Properties predicted by machine learning for known or invented materials (not calculations)

BaLi2GaCa intermetallic (No. 107) | ML-r²SCAN | best-axis ρλ 21.2 ×10⁻¹⁶ Ω m²
TaAu4Al intermetallic (No. 70) | ML-r²SCAN | best-axis ρλ 12.6 ×10⁻¹⁶ Ω m²